Machine-learning estimates, not calculations

* rutile (TiO2), complex of the Re_Ti substitutional defect and the W_Ti substitutional defect at nearest-neighbour separation: ML-HSE06 binding energy of the 0 complex 0.25 eV
* zinc-blende GaAs, Ca_Ga-Si_As pair: surrogate HSE06 binding energy for all-neutral constituents 0.14 eV